Surrogate-model predictions

{"formula": "c-In2O3", "case": "Be occupying one In site paired with the Si-on-In substitution at nearest-neighbour distance", "xc": "estimated HSE06", "binding energy (Fermi level at the host's own trapped hole's level) [eV]": 0.76}
{"formula": "corundum (Al2O3)", "case": "interstitial N paired with Ta at a site normally held by Al at nearest-neighbour distance", "xc": "ML-estimated HSE06", "binding energy (Fermi level at the valence band's top) [eV]": -1.75}
{"formula": "monoclinic HfO2", "case": "Ca on Hf's site next to interstitial N", "xc": "surrogate HSE06", "remark": "shallow levels aren't counted", "transition level above valence band (0/-1) [eV]": 2.5}
{"formula": "SiC", "case": "Re in interstitial configuration in the +1 charge state, 3C", "xc": "ML-r2SCAN", "migration enthalpy [eV]": 2.27}
{"formula": "m-ZrO2", "case": "Si occupying one O site with W substituting for Zr as its nearest neighbour", "xc": "ML-HSE06", "binding energy for E_F pinned at the host's own trapped hole's level [eV]": -1.67}
{"formula": "beta-Si3N4", "case": "Ge in place of one Si atom next to a Sn_Si substitution", "xc": "ML-HSE06", "energy gain upon Ge_Si(0) + Sn_Si(-2) → Ge_Si–Sn_Si(-2) [eV]": 0.07}
{"formula": "β-Ga2O3", "case": "B_Ga-Sn_Ga pair", "xc": "ML-predicted HSE06", "defect-pair binding energy for B_Ga(+1) + Sn_Ga(+1) → B_Ga–Sn_Ga(+2) [eV]": -0.2}
{"formula": "Y3Al5O12", "sg": "Ia-3d", "case": "migration of interstitial S, garnet, charge +2", "xc": "surrogate r2SCAN", "migration barrier [eV]": 1.23}
{"formula": "bulk 2H-WSe2", "case": "F in place of one Se atom next to O replacing a Se atom", "xc": "estimated HSE06", "charge-conserving binding energy for F_Se(+1) + O_Se(0) → F_Se–O_Se(+1) [eV]": 0.36}
{"formula": "wurtzite AlN", "case": "Ga substituting for Al as a nearest neighbour of the Mn_Al substitutional defect", "xc": "ML-HSE06", "defect-pair binding energy for Ga_Al(0) + Mn_Al(0) → Ga_Al–Mn_Al(0) [eV]": 0.01}
{"formula": "silicon", "case": "Pt replacing a Si atom beside O substituting for Si", "xc": "ML-estimated HSE06", "remark": "shallow levels aren't counted", "energy of the 0/-1 transition above the valence band top [eV]": 0.87}
{"formula": "Hf0.5Zr0.5O2 in hafnia's polar orthorhombic form, with Hf and Zr in alternate (001) planes", "case": "vacancy left by a missing Hf atom next to Li occupying one Hf site", "xc": "estimated HSE06", "binding energy of the complex formed via Li_Hf(-1) + v_Hf(-1) → Li_Hf–v_Hf(-2) [eV]": 1.41}
{"formula": "La2O3", "case": "Ag on interstitial sites [+2], hexagonal", "xc": "ML-estimated r2SCAN", "kinetic barrier to long-range diffusion [eV]": 1.17}
{"formula": "α-quartz SiO2", "case": "I_O-Li_i complex", "xc": "ML-HSE06", "binding energy of the complex formed via I_O(0) + Li_i(-1) → I_O–Li_i(-1) [eV]": 1.36}